Rough figures, taken from calculations and perturbed at random

monoclinic HfO2 (P21/c), C_O-In_Hf complex
functional: approximate HSE06
binding energy of the pair in charge state 0: 0.75 eV